Calculated results with some random noise added

Formula	Space group	System	Functional	Remark	Result
B1 MgO	-	fluorine-aluminum pair (FO–AlMg)	approximate HSE06 hybrid DFT	-	(2+/0) CTL above the VBM 5.66 eV
cubic AsB	-	beryllium-arsenic pair (BeB–AsB)	approximate HSE06 hybrid DFT	-	(+/0) CTL above the VBM 1.94 eV
zinc-blende GeSi	F-43m, no. 216	oxygen-vacancy pair (O_i–V_Ge), alloy with ordered site occupancy	approximate HSE06 hybrid DFT	v_Ge–O_i can rearrange into a lower defect; v_Ge(0) can rearrange into a lower defect	binding energy of the complex (Fermi level at the valence band maximum, positive if bound) 2.5 eV
4H-SiC	P63mc	As on Si's site next to Cl on C's site	approximate HSE06 hybrid DFT	-	binding energy of the complex (As_Si^{+} + Cl_C^{+} → (As_Si–Cl_C)^{2+}, positive if bound) 0.78 eV
BN	F-43m, no. 216	interstitial vanadium diffusion, zinc-blende, q = +2, unpaired electrons: 3	approximate r2SCAN meta-GGA	If the spin changes on the way, to 1 unpaired electrons, the barrier in r2SCAN could be as low as 1.42 eV; If the spin changes on the way, to 1 unpaired electrons, the barrier in HSE06 could be as low as 1.44 eV	barrier to long-range migration in three dimensions 2.23 eV
β-Ga2O3	C2/m	Be on Ga's site next to Hf on Ga's site	approximate HSE06 hybrid DFT	-	(+/0) CTL above the VBM 0.85 eV
O3SrTi	I4/mcm, no. 140	interstitial chlorine diffusion, tetragonal, q = -1	approximate r2SCAN meta-GGA	-	barrier to long-range migration in three dimensions 1.41 eV
A-La2O3	-	germanium-fluorine pair (GeLa–FO)	approximate HSE06 hybrid DFT	-	binding energy of the complex (F_O^{+} + Ge_La^{-} → (F_O–Ge_La)^{0}, positive if bound) 0.62 eV
HfO2	P21/c	S migration by the interstitial mechanism, monoclinic, charge -2	approximate HSE06 hybrid DFT	r2SCAN's barrier changed by +0.62 eV from the smaller supercell to the larger, so it may not be converged in the cell's size; The r2SCAN search in 240 sites also met a path whose top is at only about 1.2 eV	migration energy in the (1 0 0) plane 1.41 eV
CaF2	Fm-3m, no. 225	interstitial hafnium diffusion, fluorite-type, q = +2, unpaired electrons: 2	approximate r2SCAN meta-GGA	-	barrier to long-range migration in three dimensions 2.98 eV
2H-AlN	-	hafnium-carbon pair (HfAl–CN)	approximate HSE06 hybrid DFT	-	binding energy of the complex (C_N^{0} + Hf_Al^{+} → (C_N–Hf_Al)^{+}, positive if bound) 0 eV
cubic O3Y2	-	vacancy-fluorine pair (VY–FO)	approximate HSE06 hybrid DFT	the host may rearrange around F_O–v_Y(+2); the host may rearrange around F_O–v_Y(+1)	(2+/+) CTL above the VBM 0.26 eV
AsGa	F-43m, no. 216	selenium–vacancy pair moving on the arsenic sublattice, zinc-blende, q = -2	approximate r2SCAN meta-GGA	-	barrier to long-range migration in three dimensions 2.89 eV
HfZrO4	Pc	Cr migration by the interstitial mechanism, ordered ferroelectric, charge 0, unpaired electrons: 2	approximate HSE06 hybrid DFT	If the spin changes on the way, to 4 unpaired electrons, the barrier in r2SCAN could be as low as 1.94 eV; If the spin changes on the way, to 4 unpaired electrons, the barrier in HSE06 could be as low as 1.79 eV	migration barrier along [1 0 0] 1.92 eV
2H-Se2W	-	hydrogen-tantalum pair (H_i–Ta_W)	approximate HSE06 hybrid DFT	-	binding energy of the complex (Ta_W^{-} + H_i^{+} → (Ta_W–H_i)^{0}, positive if bound) 0.57 eV
diamond cubic Si	Fd-3m, no. 227	gallium–vacancy pair (VSi–GaSi)	approximate HSE06 hybrid DFT	-	binding energy of the complex (Ga_Si^{-} + V_Si^{+} → (Ga_Si–V_Si)^{0}, positive if bound) 1.35 eV